Rough figures, taken from calculations and perturbed at random.

Here the segregation energy from bulk AlAs for Al- or Ga-site Si at the AlAs-on-GaAs(001) interface (0.78×10¹⁴ per cm²) is given by approximate DFT (r2SCAN) as -0.05 eV.
Estimated partition energy ΔE_part (Si0.5Ge0.5 − Si) for a substitutional Al impurity (Ge or Si site) at the Si0.5Ge0.5-on-Si(111) interface (1.95×10¹⁴ per cm²) (remark: the alloy is an ordered stand-in) (approximate DFT (r2SCAN)): about -0.4 eV.
For In(101) on ZrSiO4(101) (remark: this method failed a lab check: a work of adhesion's change between two substrates), approximate r²SCAN+rVV10 gives the work of separation W_sep as 1.1 J m⁻².
Estimated Ev(GaAs0.75P0.25) - Ev(GaAs) for the interface of GaAs0.75P0.25 with GaAs on GaAs(001) (approximate HSE06 + spin-orbit coupling): -0.24 eV.
Approximate DFT (r2SCAN) | a complex of a magnesium substitutional on silicon and a carbon substitutional on silicon (Mg_Si–C_Si) in low quartz (silica) (remark: the host may rearrange around C_Si–Mg_Si(+1); C_Si–Mg_Si can rearrange into a lower defect; the host may rearrange around Mg_Si(+1); a lower state of Mg_Si(+1) may be missing) | pairing energy ((C_Si-Mg_Si)• formed from C_Si× + Mg_Si•, isolated defects minus complex) | 2.1 eV
The table lists the approximate hybrid DFT (HSE06) pairing energy ((Ga_In-Sn_In)• formed from Ga_In× + Sn_In•, isolated defects minus complex) for a complex of a tin substitutional on indium and a gallium substitutional on indium (Sn_In–Ga_In) in bixbyite indium(III) oxide as -0.4 eV.
We report the approximate DFT (r2SCAN) segregation energy at the most favourable site for a solid solution of osmium in tantalum at a temperature of 700 K as 0.3 eV.
Note on a complex of interstitial oxygen and a substitutional aluminum atom (O_i–Al_Si) in silicon-I: pairing energy (neutral defects, isolated defects minus complex) with approximate hybrid DFT (HSE06) is about -0.09 eV.
This section concerns Hf on Si's site next to Mg on Si's site in β-Si3N4 (P63/m), whose transition level ε(−/0) measured from the VBM in approximate DFT (r2SCAN) is 0.0 eV.
Estimated Ec(GaSe) - Ec(Mo0.25W0.75Se2) for 1L-GaSe/1L-Mo0.25W0.75Se2 (approximate r²SCAN+rVV10 with HSE06 band edges): -0.28 eV.
Result for the crystalline WZrN2/a-HfO2 interface, with 4.5 O/nm² at the interface (remark: a learned potential made the glass), approximate DFT (r2SCAN) level, unrelaxed work of separation: 4.34 J m⁻².
